None of the values below was calculated or measured; each is a machine-learned estimate of what the named method would yield. Some random noise has been added.

In the case of a complex of the Cl-on-O substitution and the O interstitial at nearest-neighbour separation in orthorhombic Si2N2O, the defect binding energy (pair and separate parts all uncharged, positive means bound) from estimated HSE06 is 4.85 eV.
Within the estimated HSE06 approximation, the binding energy (drop in energy from two distant neutral defects to one neutral pair) for the nearest-neighbour configuration of an interstitial Ti atom and an extra Fe atom between lattice sites in ZnO (P63mc) takes the value 1.45 eV.
Estimated HSE06 puts the neutral-pair binding energy for the Ru_i defect as a nearest neighbour of one C atom in place of a host P atom in zinc-blende GaP at 1.7 eV.
Property: pair dissociation energy (energy needed to split the neutral pair into isolated neutral defects); system: a complex of a single F adatom and Sc occupying one Mo site at nearest-neighbour separation in monolayer MoSe2; estimated HSE06 value: about 1.3 eV.
The pair binding energy (energy of the isolated neutral defects minus that of the neutral pair) obtained with estimated HSE06 for the nearest-neighbour pair of Ag at an interstitial site and the Nb_i defect in GaAs (F-43m) is about 0.5 eV.
Method: estimated HSE06; property: neutral complex binding energy; structure: one Cl atom in place of a host O atom and Ta substituting for Ti in adjacent positions in the TiO2 (P42/mnm) lattice; value: 0.27 eV.
Q: What is the estimated HSE06 defect binding energy (pair and separate parts all uncharged, positive means bound) for WSe2 (P63/mmc) containing the Ti interstitial and the Ta_i defect as nearest neighbours? A: 3.41 eV.
Estimated HSE06 puts the binding energy (energy released when two neutral defects form a neutral pair) for ZrSiO4 (I41/amd) with the Cd_Si substitutional defect sitting right next to an extra N atom between lattice sites at about 3.8 eV.
The short answer is that the estimated HSE06 binding energy for Zn occupying one Ca site paired with interstitial Al at nearest-neighbour distance in CaF2 (Fm-3m) (remark: all defects neutral) is 2.68 eV.
The predicted defect-pair binding energy (all species neutral, positive for attraction) for Li on the Ce sublattice directly beside an extra W atom between lattice sites in CeO2 (Fm-3m), using estimated HSE06, is 5.96 eV.
Estimated HSE06 | Hf0.5Zr0.5O2 in hafnia's polar orthorhombic form, with Hf and Zr in alternate (001) planes with a single Sc interstitial sitting right next to the La_Zr substitutional defect | neutral-pair binding energy | 4.8 eV
The short answer is that the estimated HSE06 defect-defect binding energy for Ge on the Zn sublattice and the Ga_Zn substitutional defect on neighbouring sites in ZnSe (remark: all defects neutral) is about 0.8 eV.
Entry for substitutional Ge on the Sn site and C at a site normally held by O side by side in rutile SnO2: estimated HSE06 binding energy (separated minus paired, all defects neutral) = 0.18 eV.
In estimated HSE06, the binding energy (energy released when two neutral defects form a neutral pair) associated with an added W atom on top of the layer and vanadium on the W sublattice on neighbouring sites in monolayer WSe2 is about 0.9 eV.
The table lists the estimated HSE06 pair binding energy (neutral charge states, negative if unbound) for the nearest-neighbour pair of the Se-on-O substitution and the Al interstitial in CeO2 as -0.21 eV.
